Within ML-r2SCAN+rVV10 with HSE06 band edges, nitrogen at the selenium position in magnesium selenide in P42/mmc (remark: further charges may be stable) is found to have a (+/0) defect level above the top of the valence band of 0.37 eV. Within ML-hybrid DFT (HSE06), EuCd2Sb2 in P-3m1 is found to have a predicted energy band gap of 0.26 eV. tantalum silver tin selenide (Ta2Ag4Sn2Se5) in P-4m2 was studied in ML-DFT (r2SCAN), where its average linear thermal expansion coefficient at room temperature equals 9.9 10⁻⁶/K. Within ML-r2SCAN+rVV10 with HSE06 band edges, F-43m ZnSe(110) on Fm-3m K2O(110) is found to have a valence band offset ΔE_v (positive if lower in K2O) of 0.09 eV. Within ML-r2SCAN+rVV10 with HSE06 band edges, chromium at the zinc position in ordered Hg0.5Zn0.5Se in Pna21 (remark: further charges may be stable) is found to have a (+/0) defect level above the top of the valence band of 0.69 eV. Within ML-r2SCAN+rVV10, the CuZn(110)/rock salt-structured CaO(001) interface (remark: this method failed a lab check) is found to have a separation work of 0.78 J/m^2. Within ML-DFT (r2SCAN), PTeSeS glass (atomic ratio P:Te:Se:S = 22:38:8:32) (remark: a learned potential made the glass) is found to have a static dielectric constant ε_0 of 17.3. Within ML-r2SCAN+rVV10, Sc21Re2OsAu7C22 in R3m is found to have a bulk modulus of 163 GPa.